Rough figures, taken from calculations and perturbed at random.

The metastable charge-state transition level (-2/-1) referenced to the VBM for a silicon–oxygen defect pair (Si_Hf–Oᵢ) in o-HfO₂ (Pca2₁), according to approximate hybrid DFT (HSE06), is about 1.7 eV.
For the metastable charge-state transition level (-1/0) referenced to the VBM of N on C's site next to O on C's site in 4H-SiC (P63mc), approximate hybrid DFT (HSE06) yields about 2.72 eV.
The approximate DFT (r2SCAN) prediction for the metastable charge-state transition level (-2/-1) referenced to the VBM of a calcium–scandium defect pair (Ca_Zr–Sc_Zr) in m-ZrO₂ (remark: the host may rearrange around Ca_Zr–Sc_Zr(-1)) is 1.65 eV.
For the metastable charge-state transition level (0/+1) referenced to the VBM of an arsenic–arsenic defect pair (As_Te–As_Te) in CdTe (remark: the host may rearrange around As_Te–As_Te(0); a lower state of As_Te–As_Te(+1) may be missing), approximate DFT (r2SCAN) yields -0.25 eV.
According to approximate hybrid DFT (HSE06), the metastable charge-state transition level (-3/-2) referenced to the VBM for nitrogen at an interstitial site in monoclinic HfO₂ (P2₁/c) (remark: N_i(-3) can rearrange into a lower defect; the host may rearrange around N_i(-3); N_i can rearrange into a lower defect) equals about 3.12 eV.
This section concerns C on As's site next to O on As's site in zinc-blende AlAs (F-43m), whose metastable charge-state transition level (-2/-1) referenced to the VBM in approximate hybrid DFT (HSE06) is 1.22 eV.
The approximate hybrid DFT (HSE06) metastable charge-state transition level (-3/-2) referenced to the VBM for a strontium–strontium defect pair (Sr_Hf–Sr_Hf) in baddeleyite-type HfO₂ (remark: the host may rearrange around Sr_Hf–Sr_Hf(-2)) is about 2.61 eV.
For the metastable charge-state transition level (0/+1) referenced to the VBM of an indium–vacancy defect pair (In_Ga–V_As) in GaAs, approximate DFT (r2SCAN) yields about 0.6 eV.
Entry for a silicon–oxygen defect pair (Si_Y–Oᵢ) in bixbyite Y₂O₃: approximate hybrid DFT (HSE06) metastable charge-state transition level (-3/-2) referenced to the VBM = about 4.7 eV.
For Cl on Te's site next to a vacancy of Te in zinc-blende CdTe (F-43m), approximate DFT (r2SCAN) gives the metastable charge-state transition level (+2/+3) referenced to the VBM as 0.35 eV.
For a system consisting of Ge on Ga's site next to interstitial F in wurtzite GaN (P63mc), the approximate DFT (r2SCAN) metastable charge-state transition level (+1/+2) referenced to the VBM is about -0.60 eV.
Our approximate DFT (r2SCAN) estimate of the metastable charge-state transition level (+5/+6) referenced to the VBM for a phosphorus–scandium defect pair (P_N–Sc_Ga) in GaN (remark: P_N–Sc_Ga(+6) can rearrange into a lower defect; P_N–Sc_Ga(+6) may not be converged) is about 0.05 eV.
For Ca on Hf's site next to interstitial Cu in monoclinic HfO2 (P21/c), the metastable charge-state transition level (-3/-2) referenced to the VBM expected from approximate DFT (r2SCAN) is 4.03 eV.
For the metastable charge-state transition level (-2/-1) referenced to the VBM of F on O's site next to a vacancy of Sn in rutile SnO2 (P42/mnm) (remark: F_O–v_Sn can rearrange into a lower defect), approximate hybrid DFT (HSE06) yields about 1.68 eV.
With exchange and correlation described by approximate hybrid DFT (HSE06), the metastable charge-state transition level (+4/+5) referenced to the VBM for N on O's site next to a vacancy of O in rhombohedral LaAlO3 (R-3c) (remark: N_O–v_O(+5) may not be converged) is about 1.20 eV.
Here the metastable charge-state transition level (-4/-3) referenced to the VBM for Ca on Zr's site next to Sr on Zr's site in monoclinic ZrO2 (P21/c) is given by approximate hybrid DFT (HSE06) as about 1.51 eV.
With approximate DFT (r2SCAN), the metastable charge-state transition level (-2/-1) referenced to the VBM for La on Zr's site next to interstitial H in HfZrO4 (Pc, an ordered alloy) is about 1.4 eV.
